Rough figures, taken from calculations and perturbed at random.

Within approximate DFT-r2SCAN, the E_seg per defect for a Σ9(114) molybdenum bicrystal with oxygen impurities occupying interstitial voids 1 and 3 of the boundary comes to about -2.08 eV.
The approximate DFT-r2SCAN E_seg per defect for a (10-11) grain boundary in Ru with S for its roomy atom is -0.16 eV.
Approximate r²SCAN (VASP, on a learned potential's structure, mesh ang: 32) E_seg per defect for the Ir Σ11(113) grain boundary with H at interstitial site 2 and Si substituted at the loose site: -0.4 eV.
Q: What is the approximate LDA (VASP, on a learned potential's structure, mesh ang: 40) E_seg per defect for a Σ3(112) grain boundary in Mo with its roomy atom taken out, in a 2-fold cell? A: -0.21 eV.
